Task: estimate the ML-HSE06 + spin-orbit coupling result for GaAsSb (62.5% Sb)/In₀.₁₈₇₅Ga₀.₈₁₂₅As₀.₁₈₇₅Sb₀.₈₁₂₅ on InP(001) (remark: this method failed a lab check).
Answer: electron barrier from the first layer into the second 0.06 eV

Task: estimate the ML-HSE06 + spin-orbit coupling result for InP/AlGaAs (37.5% Al) on InP(110) (remark: this method failed a lab check).
Answer: electron barrier from the first layer into the second 0.07 eV

Q: What does ML-HSE06 + spin-orbit coupling give for GaAsSb (50% Sb)/AlAsSb (62.5% Sb) on GaSb(001) (remark: this method failed a lab check)?
A: The electron barrier from the first layer into the second is 0.65 eV.

Q: What does ML-HSE06 + spin-orbit coupling give for AlGaAs (31.25% Al)/AlGaAs (25% Al) on Si₀.₉₅Ge₀.₀₅(110) (remark: this method failed a lab check)?
A: The electron barrier from the first layer into the second is 0.00 eV.